Estimated by a model fitted to DFT

crystal & case & theory & remark & trap level E$_t$ − E$_v$ (3-/0) [eV] \\
\hline
c-In$_2$O$_3$ & vacancy–iron complex (VIn–FeIn) & estimated HSE06 & shallow levels aren't counted & 2.17 \\